Approximate values from a learned model for possibly hypothetical materials (not simulated directly)

Crystal; Space group; Functional; Longitudinal sound speed [km/s]
Ca2PdSi; Pmma, #51; ML-r²SCAN; 4.47
Ba10MgZn3Ir2Au2; P-3m1; ML-r²SCAN; 2.46
BaMgSn2O6; C2/m; ML-r²SCAN; 5.17
CoSb2F12; P-1, #2; ML-r²SCAN+U; 3.38
Bi2Sb4As2Pt16W; P21/c, #14; ML-r²SCAN; 3.58
CsGeTe3; Cc, #9; ML-r²SCAN+rVV10; 2.15
Sc3Ir; Cmcm, #63; ML-r²SCAN; 4.34
La2NiCu3Ga4; P-4m2, #115; ML-r²SCAN; 4.26
Ca3Pd8Ag; R3m, #160; ML-r²SCAN; 4.48
Ba2Pd6BP; R-3m, #166; ML-r²SCAN; 4.04
Zr3GaN; Cmcm, #63; ML-r²SCAN; 6.37
LaRhIn2; Cmcm; ML-r²SCAN; 3.75
MnSc3O6; R-3, #148; ML-r²SCAN; 8.23
CaCuAu; C2/m, #12; ML-r²SCAN; 3.48
Sc2InN3; Amm2, #38; ML-r²SCAN; 7.35
Ti6Al2O; Fm-3m; ML-r²SCAN; 7.09
MoCoGa5; P4/mmm, #123; ML-r²SCAN; 5.23
BaBYO4; P212121, #19; ML-r²SCAN; 5.80
CaV4O11; C2/m, #12; ML-r²SCAN; 4.72
La6Ge3TeSe2; C2/m; ML-r²SCAN+rVV10; 4.23
CoFeCr2O6; R3, #146; ML-r²SCAN+U; 8.28
AcSc3Mn3ZnCu3; Cm, #8; ML-r²SCAN; 4.28
CsTlSe5; R32; ML-r²SCAN+rVV10; 2.21
EuAu2; Fd-3m, #227; ML-r²SCAN; 2.97
La2Lu4Sc6Pt6O3; I4/mmm, #139; ML-r²SCAN; 4.08
TaNbMo2Au12; P4/mmm, #123; ML-r²SCAN; 3.58
Al4Sn3GeAu4; P63mc, #186; ML-r²SCAN; 3.85
Sr2CaSb2; C2/m; ML-r²SCAN+rVV10; 3.49
SrMgIr2N2; P-4m2; ML-r²SCAN; 5.00
Co6Si8MoIr; I-4m2, #119; ML-r²SCAN; 7.09
Y6Sc4Ge5Sb5Pd6Rh4; Pmm2, #25; ML-r²SCAN; 4.98
MnTiTe4; C2/m, #12; ML-r²SCAN+rVV10; 2.88